Machine-learned estimates follow: all values approximate what the named method would give, and none is a calculation or measurement. Some random noise has been added.

The table lists the ML-estimated r2SCAN+rVV10 impurity-modified work of separation for Cr(110)/rock salt-type VN(110) with Mn at a dose of 1.1e15 cm^-2 between film and substrate (remark: this method has passed no lab check, and failed one on pairs that react) as 4.24 J/m2.
We consider a single Ni interstitial directly beside Bi substituting for O in β-Ga2O3, for which the ML-estimated HSE06 pair stabilization energy (energy saved by combining two neutral defects into a neutral complex) is 1.8 eV.
With ML-estimated r2SCAN, the best-site segregation energy (interface minus semiconductor interior) for a single C interstitial where amorphous Ga0.9Al0.1O1.5 meets Si(001) (remark: an idealized interface; a learned potential made the glass) is -0.5 eV.
Q: What is the ML-estimated r2SCAN dopant segregation energy for one Zn atom in place of a host Si atom placed at the Zr3Au-on-Si(110) interface (remark: an idealized interface)? A: -2.2 eV.
If you need the neutral-pair binding energy (positive when the pair is more stable than its separate neutral parts) for one As atom in place of a host O atom directly beside the H interstitial in quartz-type GeO2, ML-estimated HSE06 gives 2.7 eV.
Density functional theory with ML-estimated HSE06 puts the neutral-state binding energy for a defect pair in silicon with the Pd-on-Si substitution next to As on the Si sublattice at 1.5 eV.
Checked the ML-estimated HSE06 complex binding energy (sum of the two neutral formation energies minus that of the neutral pair) for a defect pair in monoclinic HfO2 with interstitial Ag next to an interstitial Co atom and got 0.6 eV.
We report the ML-estimated HSE06 binding energy for a single Cl interstitial and Au on the C sublattice in adjacent positions in the diamond lattice (remark: all defects neutral) as 2.5 eV.
The predicted relaxed work of separation for NiAl(110) bonded to LaScO3(100) (orthorhombic perovskite structure) with N at an areal density of 7.7 nm^-2 in between (remark: not checked against measurements), using ML-estimated r2SCAN, is 1.7 J/m².
